Estimated by a model fitted to DFT

| compound | method | remark | result |
|---|---|---|---|
| rhombohedral LaAlO<sub>3</sub>(11-20) with a Cu3Au-type HfIr<sub>3</sub>(110) overlayer | estimated r2SCAN+rVV10 | this method failed a lab check: work of separation | interface separation energy 2.31 J/m^2 |
| hexagonal NbSe<sub>2</sub>(0001) with a hexagonal C(0001) overlayer | estimated r2SCAN+rVV10 | - | interface separation energy 0.33 J/m^2 |
| tetragonal CuInSe<sub>2</sub>(101) with a tetragonal ZnGeAs<sub>2</sub>(101) overlayer | estimated r2SCAN+rVV10 | - | interface separation energy 0.85 J/m^2 |
| cubic PtSn<sub>2</sub>(111) with a tetragonal NbPd<sub>3</sub>(001) overlayer | estimated r2SCAN+rVV10 | - | interface separation energy 2.55 J/m^2 |
| Be(0001) on Ta-ended TaN(0001) (ε-TaN structure) | estimated r2SCAN+rVV10 | this method has passed no lab check, and failed one on pairs that react | work of interfacial separation per unit area 4.76 J/m^2 |
| MAX-phase Zr<sub>2</sub>InN(10-10) with a cubic CoSi<sub>2</sub>(111) overlayer | estimated r2SCAN+rVV10 | - | interface separation energy 2.15 J/m^2 |
| hexagonal Mg(0001) with a CaF2-type NiSi<sub>2</sub>(110) overlayer | estimated r2SCAN+rVV10 | - | interface separation energy 1.67 J/m^2 |
| tetragonal Sr<sub>3</sub>Ti<sub>2</sub>O<sub>7</sub>(001) with a cubic LaSe(100) overlayer | estimated r2SCAN+rVV10 | this method failed a lab check: work of separation | interface separation energy 0.79 J/m^2 |
| cubic ZrOS(100) with a tetragonal NbAs(001) overlayer | estimated r2SCAN+rVV10 | this method failed a lab check: work of separation | interface separation energy 2.25 J/m^2 |
| rhombohedral LiPb(10-11) with a hexagonal Ru(0001) overlayer | estimated r2SCAN+rVV10 | - | interface separation energy 2.42 J/m^2 |
| tetragonal NbAs(001) with a hexagonal YCu<sub>5</sub>(10-10) overlayer | estimated r2SCAN+rVV10 | - | interface separation energy 3.23 J/m^2 |
| Pnnm FeAs2(010) on Fm-3m PbS(100) | estimated r2SCAN+rVV10 | - | interface separation energy 0.45 J/m^2 |
| trigonal IrGe<sub>4</sub>(10-10) with a rhombohedral Pd<sub>20</sub>Te<sub>7</sub>(01-12) overlayer | estimated r2SCAN+rVV10 | - | interface separation energy 2.47 J/m^2 |
| tetragonal SrMoO<sub>4</sub>(001) with a tetragonal SrTiN<sub>2</sub>(001) overlayer | estimated r2SCAN+rVV10 | - | interface separation energy 0.81 J/m^2 |
| I41/amd BaCu2O2(001) on Fd-3m ZnGa2O4(100) | estimated r2SCAN+rVV10 | - | interface separation energy 2.14 J/m^2 |
| tetragonal SnO<sub>2</sub>(110) with an orthorhombic HfSi<sub>2</sub>(001) overlayer | estimated r2SCAN+rVV10 | this method failed a lab check: work of separation | interface separation energy 1.87 J/m^2 |
| cubic KCl(100) with a SiC(110) (F-43m) overlayer | estimated r2SCAN+rVV10 | - | interface separation energy 0.7 J/m^2 |
| Fm-3m YSe(100) on Fm-3m Pd(110) | estimated r2SCAN+rVV10 | - | interface separation energy 3.39 J/m^2 |
| cubic LaPd<sub>3</sub>(100) with a cubic Ir(111) overlayer | estimated r2SCAN+rVV10 | - | interface separation energy 3.6 J/m^2 |
| cubic BaF<sub>2</sub>(111) with a tetragonal Ta<sub>2</sub>B(101) overlayer | estimated r2SCAN+rVV10 | this method failed a lab check: work of separation | interface separation energy 1.16 J/m^2 |
| Immm Nb3B4(001) on P-3m1 La2O3(0001) | estimated r2SCAN+rVV10 | this method failed a lab check: work of separation | interface separation energy 2.19 J/m^2 |
| Fm-3m MgSe(100) on I-42d SiO2(001) | estimated r2SCAN+rVV10 | - | interface separation energy 1.15 J/m^2 |
| tetragonal YSi<sub>2</sub>(001) with a cubic LuMg(100) overlayer | estimated r2SCAN+rVV10 | - | interface separation energy 3.16 J/m^2 |
| Pm-3n Mo3Si(100) on I-42m V3S(110) | estimated r2SCAN+rVV10 | - | interface separation energy 3.73 J/m^2 |